Machine-learning estimates for possibly hypothetical materials

[ML-DFT-HSE06] triclinic IrGe3P2 (#1): refractive index = 4.02
[ML-HSE06, of the electrons alone, at long wavelengths] Ho2MgRuO6 (Pca21): refractive index = 2.14
[ML-r2SCAN and r2SCAN+rVV10] orthorhombic RbLiCl2 (#63): refractive index = 1.558
[ML-DFT-HSE06] triclinic Li2Ag5F12 (#2): refractive index = 1.76
[ML-r2SCAN+U, of the electrons alone, at long wavelengths] tetragonal Ra4FeW3O15 (#88): refractive index = 2.03
[ML-r2SCAN and r2SCAN+rVV10] monoclinic SrMgCdP2 (#14): refractive index = 2.87
[ML-DFT-HSE06] triclinic Ca2ZnCu4Ge2O11 (#2): refractive index = 1.91
[ML-DFT-r2SCAN] cubic SbPIr2O2 (#198): refractive index = 3.83
[ML-DFT-r2SCAN] triclinic SrCdGe2O6 (#2): refractive index = 1.84
[ML-DFT-r2SCAN] monoclinic Al4SnO8 (#12): refractive index = 1.74
[ML-r2SCAN and r2SCAN+rVV10] cubic Ag3TaS4 (#215): refractive index = 2.15
[ML-HSE06, on the structure from r2SCAN, of the electrons alone, at long wavelengths] La3LuSi4O14 (P2/m): refractive index = 1.77
[ML-r2SCANh, of the electrons alone, at long wavelengths] Ca2SnO4 (C2/m): refractive index = 1.83
[ML-DFT-HSE06] monoclinic SrGa2SeO6 (#15): refractive index = 1.80
[ML-DFT-HSE06] rhombohedral CuSr3CoO6 (#160): refractive index = 2.18
[ML-DFT-HSE06] monoclinic RbThF5 (#14): refractive index = 1.513
[ML-r2SCAN and HSE06] monoclinic SrCa14CrW9O44 (#8): refractive index = 1.97
[ML-DFT-HSE06] monoclinic YIn2As3H4O8 (#14): refractive index = 1.83
[ML-r2SCAN and r2SCAN+rVV10] rhombohedral Cd4SeS3 (#160): refractive index = 2.40
[ML-DFT-HSE06] tetragonal Al5Ga10P9O9 (#102): refractive index = 2.38
[ML-r2SCAN+U and HSE06] rhombohedral La3CeO6 (#148): refractive index = 1.93
[ML-DFT-r2SCAN] monoclinic Ba(SH)Br (#12): refractive index = 1.77
[ML-DFT-HSE06] triclinic Zn2Co(SeO3)3 (#2): refractive index = 1.86
[ML-DFT-HSE06] orthorhombic HgF2 (#61): refractive index = 1.75